Estimates, from a fitted model

Columns: ML-estimated low-frequency dielectric constant; ML-estimated shear modulus [GPa]; ML-estimated bulk modulus [gigapascals]; ML-estimated Debye characteristic temperature [K]
BrH3Na4O3 5.4 10 19.6 281
CdO4Sr3 14.6 55 101 395
Br3Cs2Li 7.5 8 16.0 150
F7SbZr 11.4 16 24.8 256
Cs2WSeO6 9.5 15 27.3 199
Al6ClK3O10 6.3 34 72 487
SmLiF4 7.9 33 77 370
K2Ru3S7 10.8 23 44.6 255
ErO8P2Rb3 8.7 29 52 341
CrO3V 14.6 100 193 593
DySe6TaTi 35.7 24 45.3 209
FeMnO3 18.9 70 176 532
orthorhombic NaHgP0.8As0.2O4 [Cmcm, No. 63] 9.8 28 73 301
AlF9GaNaNi 5.8 39 72 472
cubic Cd0.99Zn0.01O [Fm-3m, No. 225] 18.4 50 149 350
Na0.98Li0.02CNO 4.92 10 21.5 307